Estimates, from a fitted model

Columns: ML-estimated stiffness coefficient C11 [GPa]; ML-estimated thermal conductivity [W/m·K]; ML-estimated bulk modulus B [GPa]; ML-estimated formation enthalpy [eV per atom]
Sm0.87Mn0.13 is 55 1.63 38 -0.02
Al0.73Sc0.27N (P6_3mc, #186) is 312 12.1 170 -1.71
ScSm3As4 is 167 3.96 80 -1.58
TiNb10Ge3C2 is 337 12.6 200 -0.56
Cs2Se is 23.6 0.78 14 -1.32
VDySe4 is 92 1.56 51 -1.21
Ti2Pr2O7 is 300 1.76 170 -3.62
Zr3Hf2C5 is 474 32.4 230 -1.09
Bi12Rh4Sm is 115 4.75 75 -0.27
LaMn (Pm-3m) is 63 7.4 41 -0.01
SrBrCl is 62 1.10 35 -2.71
Zn2Pd is 163 83 120 -0.45
Ni0.05Rh0.95 (Fm-3m, #225) is 397 98 260 0.02
CsCa0.15Cd0.85F3 is 98 1.48 53 -2.85
Fe0.66Mn0.34 is 188 18.4 130 -0.02
FeO3 is 43.3 5.6 16 -0.80